crystal; space group; method; result
(100) AgBaSr5 surface; No. 11; ML-DFT-r2SCAN; surface energy 0.35 J/m²
CaRhCu; Imm2; ML-DFT-r2SCAN; predicted band gap 0.00 eV